| Crystal | Theory | Remark | Result |
|---|---|---|---|
| β-Al1.25In0.5Ga0.25O3–β-Al0.5In0.5GaO3 heterointerface on a (010) β-Al1.5Ga0.5O3 substrate | an ML model of a dielectric-dependent hybrid + spin-orbit coupling | this method failed a lab check | barrier height for electrons going from β-Al1.25In0.5Ga0.25O3 to β-Al0.5In0.5GaO3 -0.52 eV |
| β-Ga2O3–β-Al0.75In0.5Ga0.75O3 heterointerface on a (−201) β-Al0.25Ga1.75O3 substrate | an ML model of a dielectric-dependent hybrid + spin-orbit coupling | this method failed a lab check | barrier height for electrons going from β-Ga2O3 to β-Al0.75In0.5Ga0.75O3 0.18 eV |
| SrSnO3–PbHfO3 heterointerface on a (001) BaSnO3 substrate | an ML model of a dielectric-dependent hybrid + spin-orbit coupling | this method failed a lab check | barrier height for electrons going from SrSnO3 to PbHfO3 0.79 eV |
| β-Al1.25In0.25Ga0.5O3–β-Al1.5Ga0.5O3 heterointerface on a (−201) β-Ga2O3 substrate | an ML model of a dielectric-dependent hybrid + spin-orbit coupling | this method failed a lab check | barrier height for electrons going from β-Al1.25In0.25Ga0.5O3 to β-Al1.5Ga0.5O3 0.41 eV |
| β-Al0.5In0.5GaO3–β-Al0.25In0.5Ga1.25O3 heterointerface on a (−201) β-In0.25Ga1.75O3 substrate | an ML model of a dielectric-dependent hybrid + spin-orbit coupling | this method failed a lab check | barrier height for electrons going from β-Al0.5In0.5GaO3 to β-Al0.25In0.5Ga1.25O3 -0.13 eV |
| Ba0.5Ca0.5SnO3–La0.5Bi0.5InO3 heterointerface on a (001) K0.5Ag0.5TaO3 substrate | an ML model of a dielectric-dependent hybrid + spin-orbit coupling | this method failed a lab check | barrier height for electrons going from Ba0.5Ca0.5SnO3 to La0.5Bi0.5InO3 1.42 eV |
| β-Al0.25In0.25Ga1.5O3–β-AlGaO3 heterointerface on a (−201) β-In0.25Ga1.75O3 substrate | an ML model of a dielectric-dependent hybrid + spin-orbit coupling | this method failed a lab check | barrier height for electrons going from β-Al0.25In0.25Ga1.5O3 to β-AlGaO3 0.65 eV |
| KTa0.75Nb0.25O3–Ba0.5Sr0.5ZrO3 heterointerface on a (001) BaSn0.5Ge0.5O3 substrate | an ML model of a dielectric-dependent hybrid + spin-orbit coupling | this method failed a lab check | barrier height for electrons going from KTa0.75Nb0.25O3 to Ba0.5Sr0.5ZrO3 1.83 eV |
| BaSn0.25Ti0.75O3–Sr0.5Pb0.5Zr0.5Hf0.5O3 heterointerface on a (001) Ba0.5Sr0.5HfO3 substrate | an ML model of a dielectric-dependent hybrid + spin-orbit coupling | this method failed a lab check | barrier height for electrons going from BaSn0.25Ti0.75O3 to Sr0.5Pb0.5Zr0.5Hf0.5O3 1.71 eV |
| PbSn0.5Ti0.5O3–PbTiO3 heterointerface on a (001) BaSnO3 substrate | an ML model of a dielectric-dependent hybrid + spin-orbit coupling | this method failed a lab check | barrier height for electrons going from PbSn0.5Ti0.5O3 to PbTiO3 -0.49 eV |
| AgTaO3–K0.5Na0.5SbO3 heterointerface on a (001) BiGaO3 substrate | an ML model of a dielectric-dependent hybrid + spin-orbit coupling | this method failed a lab check | barrier height for electrons going from AgTaO3 to K0.5Na0.5SbO3 -1.97 eV |
| LaScO3–NaNbO3 heterointerface on a (001) Ba0.5Sr0.5TiO3 substrate | an ML model of a dielectric-dependent hybrid + spin-orbit coupling | this method failed a lab check | barrier height for electrons going from LaScO3 to NaNbO3 -2.98 eV |
| La0.5Bi0.5ScO3–KTaO3 heterointerface on a (001) KTa0.75Sb0.25O3 substrate | an ML model of a dielectric-dependent hybrid + spin-orbit coupling | this method failed a lab check | barrier height for electrons going from La0.5Bi0.5ScO3 to KTaO3 -1.02 eV |
| Y0.5Bi0.5ScO3–CaZr0.75Ti0.25O3 heterointerface on a (001) KTaO3 substrate | an ML model of a dielectric-dependent hybrid + spin-orbit coupling | this method failed a lab check | barrier height for electrons going from Y0.5Bi0.5ScO3 to CaZr0.75Ti0.25O3 -0.48 eV |
| NaTaO3–PbSnO3 heterointerface on a (001) SrTiO3 substrate | an ML model of a dielectric-dependent hybrid + spin-orbit coupling | this method failed a lab check | barrier height for electrons going from NaTaO3 to PbSnO3 -0.35 eV |
| β-AlIn0.5Ga0.5O3–β-AlIn0.25Ga0.75O3 heterointerface on a (001) β-Al1.5In0.25Ga0.25O3 substrate | an ML model of a dielectric-dependent hybrid + spin-orbit coupling | this method failed a lab check | barrier height for electrons going from β-AlIn0.5Ga0.5O3 to β-AlIn0.25Ga0.75O3 0.47 eV |